Approximate values from a learned model (not simulated directly)

Within ML-PBEsol+U, tetragonal CaCuO$_{2}$ (P4/mmm, No. 123) is found to have a high-frequency dielectric constant ε$_{∞}$ of 8.
Within ML-r2SCAN+rVV10, the fcc Au(100)/orthorhombic Gd$_{3}$NbO$_{7}$(100) interface (remark: this method failed a lab check) is found to have a work of interfacial separation of 0.9 J/m2.
The (102) facet of tetragonal CaLi$_{2}$S$_{4}$Sn (I-42m, No. 121) was studied in ML-DFT (r2SCAN), where its surface energy σ equals 0.5 J/m2.
Within ML-DFT (r2SCAN), Sc3Pd2PtIn3 (P-62m) is found to have a heat of formation of -0.8 eV per atom.
Tl(0001) on B-ended Mo2B(001) (CuAl2 structure) was studied in ML-r2SCAN+rVV10 (remark: this method failed a lab check), where its work of separation (WoS) equals 1.5 J/m2.
The (001) facet of tetragonal Pd$_{2}$Sr$_{2}$Tm (I4/mmm, No. 139) was studied in ML-RPBE, where its energy of sulfur adsorption with the revised Perdew–Burke–Ernzerhof (RPBE) functional equals -2.7 eV.
an Os(0001) contact to 1L HfSe$_{2}$ was studied in ML-r2SCAN+rVV10 with HSE06 band edges (remark: this method failed a lab check), where its electron injection barrier equals 0.3 eV.
Within ML-r2SCAN+rVV10, monoclinic Ag$_{8}$Ba$_{8}$La$_{7}$ScTe$_{24}$ (P2$_{1}$/m, No. 11) (T = 300 K) is found to have a phonon thermal conductivity of the isotopically pure crystal of 0.7 W m⁻¹ K⁻¹.